Estimated by a model fitted to DFT

compound  method  remark  work of separation per unit area [J/m²]
Pm-3m Sr3SnO(100) on R-3c NaNO3(10-14)  surrogate r2SCAN+rVV10  this method failed a lab check: work of separation  1.99